interface of Hg0.5625Zn0.4375S0.5Se0.5 with Al0.0625Ga0.9375As0.8125P0.1875 on a (001) GaAs substrate by ML-HSE06 with spin–orbit coupling (remark: this method failed a lab check) -> conduction band offset E_c(Al0.0625Ga0.9375As0.8125P0.1875) − E_c(Hg0.5625Zn0.4375S0.5Se0.5) 1.04 eV
GaAs0.4375Sb0.5625/ZnSe0.6875Te0.3125 on Si0.5Ge0.5(001) by ML-HSE06 with spin–orbit coupling (remark: this method failed a lab check) -> conduction band offset E_c(ZnSe0.6875Te0.3125) − E_c(GaAs0.4375Sb0.5625) 0.02 eV
In0.0625Ga0.9375N/GaN on ZnO(0001) by ML-HSE06 with spin–orbit coupling (remark: this method failed a lab check) -> conduction band offset E_c(GaN) − E_c(In0.0625Ga0.9375N) 0.14 eV
interface of ZnxCd1−xSe (x = 0.5625) with Zn0.25Cd0.125Mg0.625Se on a (001) GaAs substrate by ML-HSE06 with spin–orbit coupling (remark: this method failed a lab check) -> conduction band offset E_c(Zn0.25Cd0.125Mg0.625Se) − E_c(Zn0.5625Cd0.4375Se) 0.53 eV
Al0.25Ga0.75N/Mg0.25Cd0.0625Zn0.6875O on Al0.375Ga0.625N(0001) by ML-HSE06 with spin–orbit coupling (remark: this method failed a lab check) -> conduction band offset E_c(Mg0.25Cd0.0625Zn0.6875O) − E_c(Al0.25Ga0.75N) -0.54 eV
In0.8125Ga0.1875P/Hg0.3125Cd0.6875Se on GaAs(001) by ML-HSE06 with spin–orbit coupling (remark: this method failed a lab check) -> conduction band offset E_c(Hg0.3125Cd0.6875Se) − E_c(In0.8125Ga0.1875P) -0.82 eV
Al0.1875Ga0.8125As0.4375P0.5625/GaAs0.5625P0.4375 on GaP(001) by ML-HSE06 with spin–orbit coupling (remark: this method failed a lab check) -> conduction band offset E_c(GaAs0.5625P0.4375) − E_c(Al0.1875Ga0.8125As0.4375P0.5625) 0.10 eV
interface of InP with InxGa1−xP (x = 0.5) on a (001) GaAs substrate by ML-HSE06 with spin–orbit coupling (remark: this method failed a lab check) -> conduction band offset E_c(In0.5Ga0.5P) − E_c(InP) 0.33 eV
interface of InAs1−xPx (x = 0.875) with In0.5Al0.3125Ga0.1875P on a (001) GaAs substrate by ML-HSE06 with spin–orbit coupling (remark: this method failed a lab check) -> conduction band offset E_c(In0.5Al0.3125Ga0.1875P) − E_c(InAs0.125P0.875) 0.49 eV
In0.0625Ga0.9375As/Zn0.125Mg0.875S on In0.875Al0.125As(001) by ML-HSE06 with spin–orbit coupling (remark: this method failed a lab check) -> conduction band offset E_c(Zn0.125Mg0.875S) − E_c(In0.0625Ga0.9375As) 1.00 eV
interface of AlxGa1−xP (x = 0.625) with GaAs1−xSbx (x = 0.3125) on a (110) Si substrate by ML-HSE06 with spin–orbit coupling (remark: this method failed a lab check) -> conduction band offset E_c(GaAs0.6875Sb0.3125) − E_c(Al0.625Ga0.375P) -0.05 eV
interface of GaAs with ZnxCd1−xSe (x = 0.625) on a (001) GaAs substrate by ML-HSE06 with spin–orbit coupling (remark: this method failed a lab check) -> conduction band offset E_c(Zn0.625Cd0.375Se) − E_c(GaAs) -0.23 eV
interface of InAs1−xSbx (x = 0.1875) with GaP on a (110) InAs substrate by ML-HSE06 with spin–orbit coupling (remark: this method failed a lab check) -> conduction band offset E_c(GaP) − E_c(InAs0.8125Sb0.1875) 0.12 eV
interface of GaAs1−xSbx (x = 0.1875) with In0.3125Ga0.6875As0.9375P0.0625 on a (001) AlAs substrate by ML-HSE06 with spin–orbit coupling (remark: this method failed a lab check) -> conduction band offset E_c(In0.3125Ga0.6875As0.9375P0.0625) − E_c(GaAs0.8125Sb0.1875) -0.25 eV
interface of InxGa1−xP (x = 0.75) with GaAs1−xSbx (x = 0.5) on a (110) In0.625Ga0.375As substrate by ML-HSE06 with spin–orbit coupling (remark: this method failed a lab check) -> conduction band offset E_c(GaAs0.5Sb0.5) − E_c(In0.75Ga0.25P) 0.18 eV
interface of AlxGa1−xAs (x = 0.8125) with Al0.9375Ga0.0625As0.75Sb0.25 on a (001) Si0.5Ge0.5 substrate by ML-HSE06 with spin–orbit coupling (remark: this method failed a lab check) -> conduction band offset E_c(Al0.9375Ga0.0625As0.75Sb0.25) − E_c(Al0.8125Ga0.1875As) -0.11 eV
interface of GaAs1−xSbx (x = 0.125) with AlAs1−xPx (x = 0.1875) on a (001) GaAs substrate by ML-HSE06 with spin–orbit coupling (remark: this method failed a lab check) -> conduction band offset E_c(AlAs0.8125P0.1875) − E_c(GaAs0.875Sb0.125) 0.03 eV
interface of AlxGa1−xSb (x = 0.4375) with AlSb on a (001) In0.375Al0.625As substrate by ML-HSE06 with spin–orbit coupling (remark: this method failed a lab check) -> conduction band offset E_c(AlSb) − E_c(Al0.4375Ga0.5625Sb) -0.12 eV
interface of GaAs with In0.125Al0.3125Ga0.5625As0.6875P0.3125 on a (001) GaAs substrate by ML-HSE06 with spin–orbit coupling (remark: this method failed a lab check) -> conduction band offset E_c(In0.125Al0.3125Ga0.5625As0.6875P0.3125) − E_c(GaAs) 0.30 eV
interface of In0.625Ga0.375As0.0625P0.9375 with AlxGa1−xAs (x = 0.875) on a (110) GaAs substrate by ML-HSE06 with spin–orbit coupling (remark: this method failed a lab check) -> conduction band offset E_c(Al0.875Ga0.125As) − E_c(In0.625Ga0.375As0.0625P0.9375) 0.14 eV
interface of InxGa1−xAs (x = 0.6875) with GaP1−xSbx (x = 0.5) on a (001) GaAs substrate by ML-HSE06 with spin–orbit coupling (remark: this method failed a lab check) -> conduction band offset E_c(GaP0.5Sb0.5) − E_c(In0.6875Ga0.3125As) 0.85 eV
In0.0625Al0.75Ga0.1875N/In0.1875Al0.8125N on GaN(0001) by ML-HSE06 with spin–orbit coupling (remark: this method failed a lab check) -> conduction band offset E_c(In0.1875Al0.8125N) − E_c(In0.0625Al0.75Ga0.1875N) -0.39 eV
interface of GaAs1−xSbx (x = 0.4375) with AlAs1−xSbx (x = 0.25) on a (001) GaAs substrate by ML-HSE06 with spin–orbit coupling (remark: this method failed a lab check) -> conduction band offset E_c(AlAs0.75Sb0.25) − E_c(GaAs0.5625Sb0.4375) -0.16 eV
interface of Zn0.625Mg0.375S0.125Te0.875 with HgxMg1−xSe (x = 0.25) on a (110) Hg0.25Mg0.75Se substrate by ML-HSE06 with spin–orbit coupling (remark: this method failed a lab check) -> conduction band offset E_c(Hg0.25Mg0.75Se) − E_c(Zn0.625Mg0.375S0.125Te0.875) -0.99 eV
interface of InxGa1−xP (x = 0.4375) with Al0.5625Ga0.4375As0.6875Sb0.3125 on a (001) GaAs substrate by ML-HSE06 with spin–orbit coupling (remark: this method failed a lab check) -> conduction band offset E_c(Al0.5625Ga0.4375As0.6875Sb0.3125) − E_c(In0.4375Ga0.5625P) 0.09 eV
interface of InxAl1−xP (x = 0.1875) with Ga0.25Al0.75As0.3125P0.6875 on a (001) Ge substrate by ML-HSE06 with spin–orbit coupling (remark: this method failed a lab check) -> conduction band offset E_c(Ga0.25Al0.75As0.3125P0.6875) − E_c(In0.1875Al0.8125P) 0.06 eV
interface of Ge1−xSnx (x = 0.125) with Zn0.75Cd0.25S0.1875Se0.125Te0.6875 on a (001) GaAs substrate by ML-HSE06 with spin–orbit coupling (remark: this method failed a lab check) -> conduction band offset E_c(Zn0.75Cd0.25S0.1875Se0.125Te0.6875) − E_c(Ge0.875Sn0.125) 0.39 eV
interface of Si1−xGex (x = 0.75) with Si1−xSnx (x = 0.0625) on a (001) Ge substrate by ML-HSE06 with spin–orbit coupling (remark: this method failed a lab check) -> conduction band offset E_c(Si0.9375Sn0.0625) − E_c(Si0.25Ge0.75) -0.57 eV
AlAs0.4375P0.5625/In0.9375Ga0.0625P on GaAs(001) by ML-HSE06 with spin–orbit coupling (remark: this method failed a lab check) -> conduction band offset E_c(In0.9375Ga0.0625P) − E_c(AlAs0.4375P0.5625) -0.04 eV
GaAs0.0625Sb0.9375/Al0.125Ga0.875Sb on InAs(110) by ML-HSE06 with spin–orbit coupling (remark: this method failed a lab check) -> conduction band offset E_c(Al0.125Ga0.875Sb) − E_c(GaAs0.0625Sb0.9375) 0.20 eV
interface of InAs1−xSbx (x = 0.1875) with InAs on a (110) GaSb substrate by ML-HSE06 with spin–orbit coupling (remark: this method failed a lab check) -> conduction band offset E_c(InAs) − E_c(InAs0.8125Sb0.1875) -0.09 eV
interface of InxGa1−xP (x = 0.9375) with InxAl1−xAs (x = 0.5625) on a (001) In0.375Ga0.625As substrate by ML-HSE06 with spin–orbit coupling (remark: this method failed a lab check) -> conduction band offset E_c(In0.5625Al0.4375As) − E_c(In0.9375Ga0.0625P) 0.15 eV